Surrogate-model predictions

{"formula": "beta-Si3N4", "case": "Re_Si-Se_N complex", "xc": "ML-HSE06", "remark": "shallow levels aren't counted", "ε(+1/0) above the valence band maximum [eV]": 3.12}
{"formula": "zinc-blende ZnTe", "case": "Sc on Zn's site next to a vacancy of Zn", "xc": "surrogate HSE06", "binding energy (positive if they attract) (Sc_Zn(+1) + v_Zn(0) → Sc_Zn–v_Zn(+1)) [eV]": 0.33}
{"formula": "wurtzite AlN", "sg": "P63mc", "case": "Si on Al's site next to interstitial vanadium (V, which isn't a vacancy)", "xc": "ML-predicted HSE06", "binding energy for Si_{Al} (q = +1) + vanadium_{i} (q = 0) → (Si_{Al}-vanadium_{i}) (q = +1) (positive if bound) [eV]": 0.38}
{"formula": "baddeleyite (ZrO2)", "case": "nearest-neighbor pair of substitutional C on the Zr sublattice and As in place of one O atom", "xc": "surrogate HSE06", "binding energy (positive if they attract) (As_O(-1) + C_Zr(-4) → As_O–C_Zr(-5)) [eV]": 0.98}
{"formula": "beta-Ga2O3", "sg": "C2/m", "case": "one Hf atom in place of a host Ga atom adjacent to the Fe_Ga substitutional defect", "xc": "ML-predicted HSE06", "binding energy (positive if they attract) (Fe_Ga(-1) + Hf_Ga(+1) → Fe_Ga–Hf_Ga(0)) [eV]": 0.61}
{"formula": "HfSiO4", "sg": "I41/amd", "case": "Br on O's site next to Sr on Hf's site", "xc": "ML-estimated HSE06", "binding energy of the -3 complex [eV]": -0.16}
{"formula": "α-Al2O3", "case": "Ga_Al-N_i complex", "xc": "estimated HSE06", "defect-pair binding energy for Ga_Al(-2) + N_i(-1) → Ga_Al–N_i(-3) [eV]": -0.31}
{"formula": "antiferrodistortive SrTiO3", "case": "Ag on Sr's site next to Si on Ti's site", "xc": "surrogate HSE06", "binding energy (positive if they attract) (Fermi level at mid-gap) [eV]": 0.02}
{"formula": "anatase TiO2", "case": "extra H atom between lattice sites and Si at a site normally held by O on neighbouring sites", "xc": "ML-HSE06", "remark": "shallow levels aren't counted", "location of ε(+1/-1) above the valence band edge [eV]": 3.13}
{"formula": "wurtzite BeO", "case": "nearest-neighbour configuration of one Y atom in place of a host Be atom and a vacancy left by a missing O atom", "xc": "ML-HSE06", "pair binding energy (Y_Be(0) + v_O(0) → Y_Be–v_O(0)) [eV]": 4.23}
{"formula": "zinc-blende BN", "case": "N monovacancy directly beside the Mg-on-B substitution", "xc": "estimated HSE06", "remark": "shallow levels aren't counted", "ε(+2/+1) − E_V [eV]": 1.12}
{"formula": "germanium", "case": "N on Ge's site next to Te on Ge's site", "xc": "surrogate HSE06", "equilibrium binding energy at mid-gap [eV]": 1.76}
{"formula": "InGaZnO4", "sg": "P2/m", "case": "Y on Ga's site next to a vacancy of O, an ordered alloy", "xc": "ML-HSE06", "binding energy for E_F pinned at the valence band's top [eV]": 0.09}
{"formula": "fluorite CaF2", "case": "complex of Ge on the Ca site and a vacancy on the Ca site", "xc": "ML-predicted HSE06", "remark": "shallow levels aren't counted", "thermodynamic -2/-4 level above the valence band [eV]": 8.43}
{"formula": "AlAs", "case": "diffusing W interstitials in the 0 charge state, zinc-blende", "xc": "ML-r2SCAN", "rate-limiting migration barrier [eV]": 1.49}
{"formula": "silicon", "case": "manganese atom at an interstitial site beside tellurium replacing a silicon atom", "xc": "ML-HSE06", "remark": "shallow levels aren't counted", "+2/+1 charge-state transition energy above the VBM [eV]": 0.3}
{"formula": "4H-SiC", "case": "Cl on C's site next to S on C's site", "xc": "ML-HSE06", "binding energy with pair and constituents neutral [eV]": 0.72}
{"formula": "SnO", "sg": "P4/nmm", "case": "Ge interstitial with charge +4, tetragonal", "xc": "ML-estimated HSE06", "activation energy for migration [eV]": 1.19}
{"formula": "HfZrO4", "sg": "Pc", "case": "Ga_O-O_i pair, an ordered alloy", "xc": "ML-estimated HSE06", "remark": "shallow levels aren't counted", "location of ε(-4/-5) above the valence band edge [eV]": 4.98}
{"formula": "cubic diamond (carbon)", "case": "complex formed by an O substitutional and vanadium in an interstitial position", "xc": "surrogate hybrid DFT (HSE06)", "remark": "shallow levels aren't counted", "donor level (+1/0) above Ev [eV]": 2.69}
{"formula": "CuAu-I ordered InGaAs2", "sg": "P-4m2", "case": "Y_In-Li_i complex, an ordered alloy", "xc": "estimated HSE06", "binding energy of the pair in charge state +1 [eV]": 0.03}
{"formula": "Ru", "sg": "P63/mmc", "case": "O_Ru-V_Ru pair, hcp", "xc": "estimated r2SCAN", "hopping barrier for long-range diffusion [eV]": 1.38}
{"formula": "orthorhombic Si2N2O", "case": "nearest-neighbour pair of one N atom in place of a host Si atom and substitutional Sn on the Si site", "xc": "ML-HSE06", "binding energy (Fermi level at the conduction band's bottom) [eV]": -1.36}
{"formula": "zircon (ZrSiO4)", "case": "Ga on Zr's site next to interstitial Fe", "xc": "ML-HSE06", "defect-pair binding energy for Ga_Zr(-1) + Fe_i(+1) → Ga_Zr–Fe_i(0) [eV]": 1.06}